Surrogate-model predictions

Calculations on Pm-3m ScAl3(100) on P-6m2 NbN(10-12) with surrogate r²SCAN+rVV10 yield an interface separation energy of 3.85 J m⁻².
With surrogate r²SCAN+rVV10, we obtain for Hf(0001) in contact with monazite-type LaPO4(001) (remark: this method failed a lab check: a work of adhesion's change between two substrates) a work of interfacial separation per unit area of 1.39 J m⁻².
Calculations on LiBr(100) with a Ta2AlC(0001) overlayer with surrogate r²SCAN+rVV10 (remark: this method failed a lab check: work of separation) yield an interface separation energy of 0.6 J m⁻².
With surrogate r²SCAN+rVV10, we obtain for RbSmO2(0001) with a Ti8C5(0001) overlayer (remark: this method failed a lab check: work of separation) an interface separation energy of 0.49 J m⁻².
With surrogate r²SCAN+rVV10, we obtain for NbGe2(10-10) with a Nb5N6(10-12) overlayer an interface separation energy of 3.03 J m⁻².
Calculations on Ga2AsP(001) [zincblende (100)] with a Ti6Ge5(010) overlayer with surrogate r²SCAN+rVV10 (remark: this method failed a lab check: work of separation) yield an interface separation energy of 1.92 J m⁻².
Calculations on Ca(001) in contact with B-terminated CuAl2-type W2B(001) with surrogate r²SCAN+rVV10 (remark: this method has passed no lab check, and failed one on pairs that react) yield a work of interfacial separation per unit area of 2.44 J m⁻².
Calculations on Yb3Si5(10-11) with a Nb(110) overlayer with surrogate r²SCAN+rVV10 yield an interface separation energy of 3.1 J m⁻².
With surrogate r²SCAN+rVV10, we obtain for ThCu2P2(10-11) with a CoGe2(111) overlayer (remark: this method failed a lab check: work of separation) an interface separation energy of 1.38 J m⁻².
Calculations on I4/mcm W2B(101) on Pnma TaVO5(100) with surrogate r²SCAN+rVV10 (remark: this method failed a lab check: work of separation) yield an interface separation energy of 2.03 J m⁻².
With surrogate r²SCAN+rVV10, we obtain for VRh3(100) with a HfN(100) overlayer an interface separation energy of 3.67 J m⁻².
With surrogate r²SCAN+rVV10, we obtain for Ni(001) in contact with anti-CdI2-type Ta2C(0001) (remark: this method has passed no lab check, and failed one on pairs that react) a work of interfacial separation per unit area of 5.67 J m⁻².
Calculations on Nb2GaC(0001) with a Hf5Si3(10-10) overlayer with surrogate r²SCAN+rVV10 yield an interface separation energy of 4.73 J m⁻².
With surrogate r²SCAN+rVV10, we obtain for GaAs(110) with a LaH2(110) overlayer (remark: this method failed a lab check: work of separation) an interface separation energy of 1.82 J m⁻².
Calculations on CoGa(110) with a Ti3Al(20-21) overlayer with surrogate r²SCAN+rVV10 yield an interface separation energy of 4.06 J m⁻².
Calculations on Pm-3m YbHg(110) on R-3m UO2F2(0001) with surrogate r²SCAN+rVV10 (remark: this method failed a lab check: work of separation) yield an interface separation energy of 1.94 J m⁻².
With surrogate r²SCAN+rVV10, we obtain for LaSF(001) with an AgAlS2(101) overlayer an interface separation energy of 0.56 J m⁻².
Calculations on Ba3In2O6(001) with a CaTiO3(100) overlayer with surrogate r²SCAN+rVV10 yield an interface separation energy of 0.81 J m⁻².
With surrogate r²SCAN+rVV10, we obtain for YCuS2(101) with an As2Te3(001) overlayer an interface separation energy of 0.59 J m⁻².
With surrogate r²SCAN+rVV10, we obtain for Pnnm PtGe2(101) on Fm-3m TaN(100) an interface separation energy of 2.22 J m⁻².
Calculations on Pb(111) in contact with scheelite-type CaWO4(112) with surrogate r²SCAN+rVV10 (remark: this method failed a lab check: a work of adhesion's change between two substrates) yield a work of interfacial separation per unit area of 0.4 J m⁻².
With surrogate r²SCAN+rVV10, we obtain for P-3m1 Ta2C(0001) on Fm-3m TiN(100) an interface separation energy of 2.93 J m⁻².
With surrogate r²SCAN+rVV10, we obtain for SnTe(111) with a Ni3C(01-12) overlayer (remark: this method failed a lab check: work of separation) an interface separation energy of 2.2 J m⁻².
Calculations on Cr(100) with an Au(100) overlayer with surrogate r²SCAN+rVV10 yield an interface separation energy of 4.24 J m⁻².